the I4/mmm ZrH2(101)/R-3m CaCN2(01-12) interface was studied in ML-r²SCAN+rVV10 with HSE06 band edges (remark: this method failed a lab check), where its n-SBH equals 1.98 eV.

Within ML-r2SCAN meta-GGA, rhombohedral Ba2EuTaO6 [R-3] is found to have an electronic contribution to the dielectric constant of 4.57.